Machine-learning estimates, not calculations

titanium monoboride (101)/scandium trialuminide (110); estimated r²SCAN+rVV10; work of separation 3.46 J/m²
Li(110) on LaScO3(001) (orthorhombic perovskite structure); estimated r²SCAN+rVV10 (remark: this method failed a lab check: a work of adhesion's change between two substrates); work of separation 1.14 J/m²
iron platinum (001)/cubic cadmium selenide (100); estimated r²SCAN+rVV10 (remark: this method failed a lab check: work of separation); work of separation 2.16 J/m²
Pd7Se4(010)/Ba2HfS4(110); estimated r²SCAN+rVV10 (remark: this method failed a lab check: work of separation); work of separation 1.25 J/m²